Surrogate-model predictions for real and hypothetical materials.

Calculations on amorphous Sb18Se82 with an ML model of a learned potential yield a ρ of 4.69 g/cm^3. Calculations on amorphous Sr41Al30Si29 oxide with an ML model of a learned potential yield a ρ of 3.45 g/cm^3. With an ML model of a learned potential, we obtain for amorphous As31Te13Se51S5 a ρ of 4.39 g/cm^3. With an ML model of a learned potential, we obtain for amorphous Si74Mg20Al6 oxide a ρ of 2.33 g/cm^3. With an ML model of a learned potential, we obtain for amorphous Si0.77Mg0.12Y0.11O1.195N0.42 a ρ of 2.90 g/cm^3. With an ML model of a learned potential, we obtain for amorphous Ti59Sc29Si12 oxide a ρ of 3.96 g/cm^3. Calculations on amorphous Si0.43La0.4Al0.17O1.378N0.224 with an ML model of a learned potential yield a ρ of 4.38 g/cm^3. Calculations on amorphous Si53La30Al17 oxide with an ML model of a learned potential yield a ρ of 3.69 g/cm^3. Calculations on amorphous Sb19Te7S74 with an ML model of a learned potential yield a ρ of 3.36 g/cm^3. With an ML model of a learned potential, we obtain for amorphous Ge37As16Se47 a ρ of 4.52 g/cm^3. Calculations on amorphous Ga oxynitride with 36% N with an ML model of a learned potential yield a ρ of 4.44 g/cm^3. Calculations on amorphous Ge44As21Se35 with an ML model of a learned potential yield a ρ of 4.69 g/cm^3. Calculations on amorphous (SiO2)0.52(TiO2)0.48 with an ML model of a learned potential yield a ρ of 2.90 g/cm^3. Calculations on amorphous La0.51Si0.34Al0.15O1.299N0.247 with an ML model of a learned potential yield a ρ of 4.84 g/cm^3. Calculations on amorphous Ge28As11Sb15Se46 with an ML model of a learned potential yield a ρ of 4.80 g/cm^3. Calculations on amorphous Ge21As22Se57 with an ML model of a learned potential yield a ρ of 4.16 g/cm^3.